Q: What does ML-r2SCAN+rVV10 give for the Nb(110)–C-terminated WC(0001) interface (remark: this method failed a lab check)?
A: The work of adhesion (at most twice the metal's surface energy) is 4.8 J/m².

Q: What does ML-r2SCAN+rVV10 give for the Ag(001)–BeO(10−10) interface (remark: this method failed a lab check)?
A: The work of adhesion (at most twice the metal's surface energy) is 0.6 J/m².